Machine-learning estimates, not calculations

{"formula": "zinc-blende Si0.5Ge0.5", "case": "B(Si)–Be(i) pair, ordered alloy", "xc": "ML-estimated HSE06 hybrid DFT", "remark": "shallow levels aren't counted", "(+/−) defect level above the top of the valence band [eV]": 0.72}
{"formula": "magnesium oxide", "case": "Hf(Mg)–Sc(Mg) pair", "xc": "ML-estimated HSE06 hybrid DFT", "remark": "shallow levels aren't counted", "(+/0) defect level above the top of the valence band [eV]": 6.04}
{"formula": "4H-silicon carbide", "case": "Be(C)–Ti(Si) pair", "xc": "ML-predicted HSE06 hybrid DFT", "remark": "shallow levels aren't counted", "(−/2−) defect level above the top of the valence band [eV]": 1.78}
{"formula": "cubic boron nitride", "sg": "F-43m, No. 216", "case": "Ti(B)–Ni(i) pair", "xc": "ML-HSE06 hybrid DFT", "remark": "shallow levels aren't counted", "(+/0) defect level above the top of the valence band [eV]": 3.58}
{"formula": "2H-molybdenum disulfide", "case": "As(Mo)–Ga(S) pair", "xc": "ML-predicted HSE06 hybrid DFT", "remark": "shallow levels aren't counted", "(−/2−) defect level above the top of the valence band [eV]": 1.44}
{"formula": "gallium nitride", "case": "Be(i)–Be(i) pair", "xc": "ML-estimated HSE06 hybrid DFT", "remark": "shallow levels aren't counted", "(4+/2+) defect level above the top of the valence band [eV]": 2.53}
{"formula": "aluminum nitride", "case": "Te(N)–Zr(Al) pair", "xc": "ML-predicted HSE06 hybrid DFT", "remark": "shallow levels aren't counted", "(0/−) defect level above the top of the valence band [eV]": 5.34}
{"formula": "tetragonal zirconium silicate", "sg": "I41/amd, No. 141", "case": "Ge(Zr)–Mn(i) pair", "xc": "ML-estimated HSE06 hybrid DFT", "remark": "shallow levels aren't counted", "(0/−) defect level above the top of the valence band [eV]": 4.48}